Estimates for ideal, clean interfaces

Crystal  Theory  Remark  Result
In(101) on Na2O(111) (antifluorite structure)  ML-predicted r2SCAN+rVV10  this method failed a lab check: a work of adhesion's change between two substrates  work of separation (WoS) 0.6 J/m2
zinc-blende BeTe(111)B on top of trigonal CaI2(0001)  ML-predicted r2SCAN+rVV10  -  work of interfacial separation 0.1 J/m2
tetragonal FePt(001) on top of hexagonal InN(10-10)  ML-predicted r2SCAN+rVV10  this method failed a lab check: work of separation  work of interfacial separation 2.7 J/m2
Pm-3m CuAu3(110) on P63/mmc Ti3Al(0001)  ML-predicted r2SCAN+rVV10  -  work of interfacial separation 3.7 J/m2